Surrogate-model predictions

ML-predicted r2SCAN+rVV10 predicts that ScPd3(111) (Pm-3m)/PbTiO3(110) (Pm-3m) (remark: this method failed a lab check: work of separation) has a work of separation of 1.94 J/m².

ML-predicted r2SCAN+rVV10 predicts that Ni3N(0001) (P6_322)/TbHg(111) (Pm-3m) has a work of separation of 3.59 J/m².

ML-predicted r2SCAN+rVV10 gives ZnO(10-10) (P6_3mc)/MgGeAs2(100) (I-42d) a work of separation of 1.34 J/m².

ML-predicted r2SCAN+rVV10 gives TiO(20-1) (C2/m)/Pb2OClF(010) (Cmme) (remark: this method failed a lab check: work of separation) a work of separation of 0.55 J/m².

ML-predicted r2SCAN+rVV10 gives Pm-3m Ni3Ge(100) on C2/m NbTe2(10-1) a work of separation of 2.2 J/m².

ML-predicted r2SCAN+rVV10 gives Cmcm LaRh(111) on Pm-3m BaMoO3(100) a work of separation of 2.73 J/m².

ML-predicted r2SCAN+rVV10 predicts that WO3(001) covered by Ga(010) (remark: this method failed a lab check: a work of adhesion's change between two substrates) has a work of separation of 0.87 J/m².

ML-predicted r2SCAN+rVV10 predicts that ZnCN2(110) (I-42d)/SmSF(001) (P4/nmm) has a work of separation of 0.43 J/m².

ML-predicted r2SCAN+rVV10 predicts that BaMg2P2(0001) (P-3m1)/SiO2(101) (I-42d) has a work of separation of 1.72 J/m².

ML-predicted r2SCAN+rVV10 gives Ir2P(111) (Fm-3m)/Ba3Nb2O8(0001) (R-3m) (remark: this method failed a lab check: work of separation) a work of separation of 0.44 J/m².

ML-predicted r2SCAN+rVV10 predicts that Ni3Si(100) (Pm-3m)/HfMo2(110) (Fd-3m) has a work of separation of 5.2 J/m².

ML-predicted r2SCAN+rVV10 gives Ge4As2Te7(0001) (R-3m)/ZrS3(001) (P2_1/m) a work of separation of 0.31 J/m².

ML-predicted r2SCAN+rVV10 predicts that Ti8C5(01-12) (R-3m)/W(100) (Im-3m) has a work of separation of 6.39 J/m².

ML-predicted r2SCAN+rVV10 predicts that TiB(001) (Pnma)/YGa2(10-11) (P6/mmm) has a work of separation of 2.86 J/m².

ML-predicted r2SCAN+rVV10 gives Ta3Al2C(100) (P4_132)/ZrSiSe(001) (P4/nmm) a work of separation of 1.64 J/m².

ML-predicted r2SCAN+rVV10 gives TiN(100) (Fm-3m)/SmRh(100) (Pm-3m) a work of separation of 2.8 J/m².

ML-predicted r2SCAN+rVV10 gives BaO-ended BaTiO3(001) covered by K(110) (remark: this method failed a lab check: a work of adhesion's change between two substrates) a work of separation of 0.22 J/m².

ML-predicted r2SCAN+rVV10 predicts that ZrPtGe(001) (Pnma)/CaCd2As2(10-11) (P-3m1) (remark: this method failed a lab check: work of separation) has a work of separation of 1.45 J/m².

ML-predicted r2SCAN+rVV10 gives CaSnO3(001) covered by Pb(111) (remark: this method failed a lab check: a work of adhesion's change between two substrates) a work of separation of 0.82 J/m².

ML-predicted r2SCAN+rVV10 predicts that C-ended Ti3AlC(001) covered by La(001) (remark: this method has passed no lab check, and failed one on pairs that react) has a work of separation of 2.08 J/m².

ML-predicted r2SCAN+rVV10 gives R-3m TlErS2(0001) on P-3m1 Sm2O2S(0001) a work of separation of 0.23 J/m².

ML-predicted r2SCAN+rVV10 predicts that MoB(112) covered by Re(0001) (remark: this method has passed no lab check, and failed one on pairs that react) has a work of separation of 4.93 J/m².

ML-predicted r2SCAN+rVV10 gives Pd(110) (Fm-3m)/WSe2(0001) (P6_3/mmc) (remark: this method failed a lab check: work of separation) a work of separation of 1.37 J/m².

ML-predicted r2SCAN+rVV10 gives BiOCl(001) covered by Pd(001) (remark: this method failed a lab check: a work of adhesion's change between two substrates) a work of separation of 0.69 J/m².

ML-predicted r2SCAN+rVV10 predicts that Sr-ended SrZrO3(010) covered by Nb(110) (remark: this method failed a lab check: a work of adhesion's change between two substrates) has a work of separation of 1.29 J/m².

ML-predicted r2SCAN+rVV10 gives ZrO2(110) (Fm-3m)/RbF(100) (Fm-3m) a work of separation of 0.67 J/m².

ML-predicted r2SCAN+rVV10 gives P4/mmm FePt(101) on Pn-3m Cu2O(110) (remark: this method failed a lab check: work of separation) a work of separation of 2.12 J/m².

ML-predicted r2SCAN+rVV10 predicts that LaAlO3(110) (Pm-3m)/YScO3(100) (Pnma) has a work of separation of 3.35 J/m².

ML-predicted r2SCAN+rVV10 gives TiO2(110) (P4_2/mnm)/Ba3P4(110) (Fdd2) a work of separation of 0.93 J/m².

ML-predicted r2SCAN+rVV10 predicts that O-ended PtCoO2(01−11) covered by W(110) (remark: this method has passed no lab check, and failed one on pairs that react) has a work of separation of 3.71 J/m².

ML-predicted r2SCAN+rVV10 predicts that ScPt3(100) (Pm-3m)/GaP(100) (F-43m) (remark: this method failed a lab check: work of separation) has a work of separation of 3.68 J/m².

ML-predicted r2SCAN+rVV10 gives Mo2C(101) covered by TiAl(101) (remark: this method has passed no lab check, and failed one on pairs that react) a work of separation of 4.27 J/m².